Estimates, from a fitted model

Columns: ML-estimated band gap [electron volts]; ML-estimated highest phonon frequency [cm⁻¹]; ML-estimated coefficient of thermal conductivity [W m⁻¹ K⁻¹]; ML-estimated ion-clamped dielectric constant; ML-estimated hardness [GPa]
NaF15 (sodium fluoride) = 4.44 1046 1.54 2.33 0.68
BiS2PbCl = 1.39 305 0.63 9.4 0.68
CsCd4Al5S12 (cesium cadmium aluminum sulfide) = 3.43 511 1.20 4.54 2.50
NaF2 (sodium fluoride) = 3.39 550 2.58 2.01 0.91
BiAs0.1Sb0.9Se2S = 0.84 268 0.54 17.0 0.75
KCd4Ga5S12 (potassium cadmium gallium sulfide) = 2.94 395 1.67 4.99 2.61
AgSc0.03Y0.97SiS4 = 3.02 539 1.02 5.9 3.19
SbSe0.3Te0.7I = 1.29 199 0.69 11.6 0.74
YbPrSe2.55S0.45 = 1.44 234 1.05 8.3 2.56
Cr0.85W0.15H5C4O8 = 3.08 2999 2.28 2.66 2.49
La2YO4Cl = 5.15 574 3.17 3.88 4.00
FeSeI7 = 1.30 236 0.77 7.5 0.75
CuNiC4O4N4 (#60) = 2.66 2421 3.12 2.99 4.11
Ba2MgTe4Zn = 2.04 236 0.73 6.7 1.73
GeNd12O20 = 5.08 641 2.16 4.07 7.6
Mn7Sb10I8O18 = 2.50 597 1.35 5.1 1.96
Rb2HgI4 (rubidium mercury iodide) = 2.88 153 0.424 3.56 0.365
Tb2Zr2B0.15O6.85 = 4.78 815 1.84 4.25 12.9
K4SrN2 (potassium strontium nitride) = 1.02 369 1.62 4.90 1.31
CdAgPS4 = 2.71 536 0.86 5.8 2.12
GeS0.3Se0.7 = 1.30 283 1.40 12.9 1.31
Rb4Sn0.92Te0.08Pb3I12 = 1.48 131 0.256 5.6 0.498
ReSO = 1.26 676 18.8 12.9 10.7
CsRhO2 (cesium rhodium oxide) = 1.68 713 3.97 4.33 4.07
Lu0.02Dy0.98VO4 (lutetium dysprosium vanadium oxide) = 3.73 886 7.6 4.00 6.7
Al4As5.75P0.25S18 = 2.43 525 2.04 5.2 1.18
Sb2CdSi = 0.99 335 4.68 13.4 4.16
YCd3Se4 (yttrium cadmium selenide) (#223) = 1.94 211 1.80 6.5 1.41
GaTe0.96Se0.04 (#140) = 1.32 270 3.09 9.7 0.86
Sr3LaSb3O12 = 4.26 766 1.76 3.65 7.7
Li2EuSiSe4 = 2.44 444 1.48 5.1 2.08
Pb0.54Sn0.46Se (lead tin selenide) = 0.15 57.0 1.06 26.0 0.53